Surrogate-model predictions

ML-predicted HSE06 run on monoclinic ZrO2, extra Co atom between lattice sites and one Y atom in place of a host Zr atom side by side finished: energy lowering upon pairing, Y_Zr(-1) + Co_i(+3) → Y_Zr–Co_i(+2) = 0.86 eV